Estimated by a model fitted to DFT

At the ML-predicted DFT-HSE06 level, Se on Si's site next to interstitial Li in diamond cubic Si [Fd-3m] shows a binding energy of the complex (positive means attraction) for Fermi energy at the valence band edge of -0.77 eV.
According to surrogate DFT-HSE06, interstitial K next to interstitial vanadium (V, which isn't a vacancy) in diamond-cubic Ge [Fd-3m] has a binding energy of the complex (positive means attraction) for neutral defects of 0.41 eV.
At the ML-DFT-HSE06 level, a Lu_Hf-Sr_Hf pair in HZO [Pc] (ordered alloy) shows a binding energy of the complex (positive means attraction) for Lu_Hf (q = 0) + Sr_Hf (q = +2) ⇌ (Lu_Hf-Sr_Hf) (q = +2) of 0.26 eV.
According to ML-estimated DFT-HSE06, Li on Al's site next to Y on Al's site in α-Al2O3 [R-3c] has a binding energy of the complex (positive means attraction) for Li_Al (q = -2) + Y_Al (q = 0) ⇌ (Li_Al-Y_Al) (q = -2) of 0.24 eV.
According to ML-DFT-HSE06, Al on Zr's site next to Ba on Zr's site in monoclinic ZrO2 [P21/c] has a binding energy of the complex (positive means attraction) for Al_Zr (q = 0) + Ba_Zr (q = 0) ⇌ (Al_Zr-Ba_Zr) (q = 0) of 1.89 eV.
At the surrogate DFT-HSE06 level, La on Al's site next to O on N's site in wurtzite AlN [P63mc] shows a binding energy of the complex (positive means attraction) for La_Al (q = 0) + O_N (q = +1) ⇌ (La_Al-O_N) (q = +1) of 0.74 eV.
According to surrogate DFT-HSE06, a Be_In-C_P pair in zincblende indium phosphide has a binding energy of the complex (positive means attraction) for Fermi energy at mid-gap of -0.63 eV.
According to ML-DFT-HSE06, a Li_Ti-Cr_i pair in rutile titanium dioxide [P42/mnm] has a binding energy of the complex (positive means attraction) for Li_Ti (q = -3) + Cr_i (q = +1) ⇌ (Li_Ti-Cr_i) (q = -2) of 0.57 eV.
According to estimated DFT-HSE06, C on O's site next to Cu on Hf's site in HfO2 [Pca21] has a binding energy of the complex (positive means attraction) for neutral defects of 7.06 eV.
At the ML-predicted DFT-HSE06 level, an Al_Ge-Si_Ge pair in tetragonal germania shows a binding energy of the complex (positive means attraction) for Al_Ge (q = 0) + Si_Ge (q = 0) ⇌ (Al_Ge-Si_Ge) (q = 0) of 0.14 eV.
According to estimated DFT-HSE06, a C_O-O_i pair in alpha-quartz silica has a binding energy of the complex (positive means attraction) for C_O (q = +2) + O_i (q = 0) ⇌ (C_O-O_i) (q = +2) of 5.16 eV.
According to ML-DFT-HSE06, a S_N-Be_i pair in wurtzite gallium nitride [P63mc] has a binding energy of the complex (positive means attraction) for neutral defects of -0.38 eV.
At the ML-DFT-HSE06 level, a Ba_La-Cu_i pair in hexagonal lanthana shows a binding energy of the complex (positive means attraction) for Ba_La (q = -1) + Cu_i (q = +2) ⇌ (Ba_La-Cu_i) (q = +1) of 0.4 eV.
At the ML-estimated DFT-HSE06 level, a V_Ga-V_Ga pair in zincblende gallium phosphide [F-43m] shows a binding energy of the complex (positive means attraction) for V_Ga (q = -3) + V_Ga (q = -3) ⇌ (V_Ga-V_Ga) (q = -6) of -2.58 eV.
According to ML-DFT-HSE06, a vacancy of Y next to interstitial Li in cubic Y2O3 [Ia-3] has a binding energy of the complex (positive means attraction) for neutral defects of 5.1 eV.
According to estimated DFT-HSE06, a Li_In-Sb_In pair in IGZO [P2/m] (ordered alloy) has a binding energy of the complex (positive means attraction) for neutral defects of 5.69 eV.
At the ML-DFT-HSE06 level, P on C's site next to interstitial Cu in C [Fd-3m] shows a binding energy of the complex (positive means attraction) for P_C (q = +1) + Cu_i (q = +1) ⇌ (P_C-Cu_i) (q = +2) of -1.3 eV.
According to ML-DFT-HSE06, a B_Si-C_Si pair in β-silicon nitride has a binding energy of the complex (positive means attraction) for neutral defects of 0.92 eV.
According to ML-estimated DFT-HSE06, interstitial Be next to interstitial Cu in beta-Ga2O3 [C2/m] has a binding energy of the complex (positive means attraction) for Fermi energy at mid-gap of -0.44 eV.
At the ML-DFT-HSE06 level, a Ga_Si-P_Si pair in 3C-silicon carbide shows a binding energy of the complex (positive means attraction) for Ga_Si (q = -1) + P_Si (q = +1) ⇌ (Ga_Si-P_Si) (q = 0) of 0.51 eV.
At the ML-DFT-HSE06 level, a Be_Sr-Ca_Sr pair in antiferrodistortive STO shows a binding energy of the complex (positive means attraction) for Be_Sr (q = 0) + Ca_Sr (q = 0) ⇌ (Be_Sr-Ca_Sr) (q = 0) of -0.09 eV.
At the surrogate DFT-HSE06 level, a C_O-N_O pair in rhombohedral LAO shows a binding energy of the complex (positive means attraction) for C_O (q = +4) + N_O (q = -1) ⇌ (C_O-N_O) (q = +3) of 2.76 eV.
According to ML-predicted DFT-HSE06, a Cl_N-Be_i pair in hexagonal boron nitride has a binding energy of the complex (positive means attraction) for Cl_N (q = +1) + Be_i (q = 0) ⇌ (Cl_N-Be_i) (q = +1) of 1.4 eV.
At the surrogate DFT-HSE06 level, a Si_Hf-Be_i pair in hafnium silicate [I41/amd] shows a binding energy of the complex (positive means attraction) for Si_Hf (q = 0) + Be_i (q = 0) ⇌ (Si_Hf-Be_i) (q = 0) of 3.41 eV.